Values estimated by a neural network for known or invented materials

We ran ML-r2SCAN on LaFe3GeBiPt3 (space group C2/m, no. 12) and found that its energy of the lowest plasmon mode is 14 eV.
When YAl7Zn16Au16 (space group I-42m, no. 121) is calculated with ML-r2SCAN, the energy of the lowest plasmon mode is 12 eV.
We ran ML-r2SCAN on Ta26CuC27 (space group Fm-3m, no. 225) and found that its energy of the lowest plasmon mode is 23 eV.
We ran ML-r2SCAN+rVV10 on Gd10CuBi6Au (space group C2, no. 5) and found that its energy of the lowest plasmon mode is 14 eV.